Within ML-r2SCAN+rVV10 with HSE06 band edges, a N-on-Se substitution in SrCaSe2 [#129] (defect formation energy minimized over growth conditions) (remark: further charges may be stable) is found to have a formation energy ΔEf with the Fermi level at the center of the bandgap of 1.8 eV.

Within ML-r2SCAN+rVV10 with HSE06 band edges, a Rh-on-In substitution in InAl3As4 [#215] (defect formation energy minimized over growth conditions) (remark: further charges may be stable) is found to have a formation energy ΔEf with the Fermi level at the center of the bandgap of 2.5 eV.